Estimated by a model fitted to DFT

crystal; symmetry; system; theory; E_bind (neutral pair from neutral constituents, positive if bound) [eV]
monoclinic HfO2; P21/c; In on Hf's site next to Nb on Hf's site; estimated HSE; 3.52